Estimated by a model fitted to DFT

P63/mmc Zr(10-10) on Fm-3m HfN(100) / ML-estimated r2SCAN+rVV10 / work of separation 3.03 J/m²
tantalum arsenide (001) deposited on bismuth ruthenate (100) / ML-estimated r2SCAN+rVV10 / work of separation 3.33 J/m²